Values estimated by a neural network for materials that may not exist (not calculations):

Within ML-r2SCAN+rVV10, Ra3ThS7 (Imm2) is found to have an average electron effective mass of 0.65 m0.

Within ML-r2SCAN+rVV10, Ra<sub>2</sub>ZnSb<sub>2</sub> (Ibam) is found to have an average electron effective mass of 0.55 m0.

Within ML-r2SCAN, MgPm<sub>2</sub>Mo<sub>4</sub>O<sub>16</sub> (C2/c) is found to have an average electron effective mass of 5.8 m0.

Ba<sub>4</sub>Sb<sub>2</sub>SiSe<sub>11</sub> (Cmc2<sub>1</sub>) was studied in ML-r2SCAN+rVV10, where its average electron effective mass equals 0.69 m0.

Within ML-r2SCAN, Mg<sub>8</sub>WO<sub>4</sub>(SO<sub>4</sub>)<sub>7</sub> (Cm) is found to have an average electron effective mass of 15.8 m0.

Within ML-r2SCAN+rVV10, C<sub>8</sub>H<sub>21</sub>NO<sub>3</sub>Se (P-1) is found to have an average electron effective mass of 3.7 m0.

Within ML-r2SCAN+U+rVV10, MnV<sub>2</sub>F<sub>12</sub> (P2<sub>1</sub>) is found to have an average electron effective mass of 18.1 m0.

Within ML-r2SCAN+U, La<sub>3</sub>YCu<sub>2</sub>Ge<sub>8</sub>O<sub>24</sub> (Cmme) is found to have an average electron effective mass of 14.0 m0.

Within ML-r2SCAN+rVV10, AsH<sub>21</sub>C<sub>11</sub>SN<sub>8</sub>O<sub>7</sub> (Cc) is found to have an average electron effective mass of 8.3 m0.

Within ML-r2SCAN+rVV10, Cs<sub>2</sub>CdSnCl<sub>6</sub> (Fm-3m) is found to have an average electron effective mass of 0.35 m0.

Cs<sub>2</sub>KSbCl<sub>6</sub> (Fm-3m) was studied in ML-r2SCAN+rVV10, where its average electron effective mass equals 0.83 m0.

Within ML-r2SCAN, CaPd<sub>3</sub>Ti<sub>4</sub>O<sub>12</sub> (I23) is found to have an average electron effective mass of 1.46 m0.

Within ML-r2SCAN+rVV10, ScAl<sub>2</sub>SnBr<sub>11</sub> (P6<sub>3</sub>mc) is found to have an average electron effective mass of 15.9 m0.

Within ML-r2SCAN, VSb(SeO<sub>3</sub>)<sub>4</sub> (P2<sub>1</sub>/c) is found to have an average electron effective mass of 6.8 m0.

Within ML-r2SCAN, Na<sub>2</sub>IrH<sub>5</sub> (Pnma) is found to have an average electron effective mass of 0.76 m0.

Na<sub>5</sub>Cr<sub>2</sub>PWO<sub>12</sub> (P3m1) was studied in ML-r2SCAN+U, where its average electron effective mass equals 7.3 m0.